Estimates for ideal, clean interfaces

P42/mnm IrO2(110) on C2/m Ni3Sn4(100) by ML-predicted r2SCAN+rVV10 => work of separation 2.41 J/m²
V2AlC(0001) on top of GdNbO4(110) by ML-predicted r2SCAN+rVV10 (remark: this method failed a lab check: work of separation) => work of separation 2.06 J/m²
VB2(10-11) on top of Fe3Al(100) by ML-predicted r2SCAN+rVV10 => work of separation 4.45 J/m²
Nb5Te4(100) on top of Cs2PbCl6(110) by ML-predicted r2SCAN+rVV10 (remark: this method failed a lab check: work of separation) => work of separation 0.99 J/m²